# Values estimated by a neural network for materials that may not exist (not calculations)

At the ML-r2SCAN meta-GGA level, ScSbO4 in No. 13 shows a highest longitudinal phonon frequency at gamma of 790 cm-1. At the ML-r2SCAN+rVV10 level, Ca5Be6Sn2P10 in No. 4 shows a highest longitudinal phonon frequency at gamma of 604 cm-1. At the ML-r2SCAN meta-GGA level, LaNaZnAs2 in P21/m shows a highest longitudinal phonon frequency at gamma of 242 cm-1. At the ML-r2SCAN+rVV10 level, In3SeF7 in P3m1 shows a highest longitudinal phonon frequency at gamma of 531 cm-1. According to ML-r2SCAN meta-GGA, K15Rb2Sn6As9O43 in No. 143 has a highest longitudinal phonon frequency at gamma of 926 cm-1. According to ML-r2SCAN+rVV10, Cd4As2O in No. 139 has a highest longitudinal phonon frequency at gamma of 402 cm-1. At the ML-r2SCAN meta-GGA level, Cs2CaTi2O5(CO3) in No. 182 shows a highest longitudinal phonon frequency at gamma of 1513 cm-1. According to ML-r2SCAN+rVV10, Sr4SeS3 in No. 166 has a highest longitudinal phonon frequency at gamma of 286 cm-1. According to ML-r2SCAN+U, Sr2V2CuNi2O9 in No. 2 has a highest longitudinal phonon frequency at gamma of 857 cm-1. According to ML-r2SCAN meta-GGA, Sc2(CN2)3 in No. 12 has a highest longitudinal phonon frequency at gamma of 2294 cm-1. According to ML-r2SCAN meta-GGA, Lu2UCu2Si2O12 in No. 121 has a highest longitudinal phonon frequency at gamma of 1039 cm-1. According to ML-r2SCAN+U, LaCuNiF6 in P-31c has a highest longitudinal phonon frequency at gamma of 470 cm-1.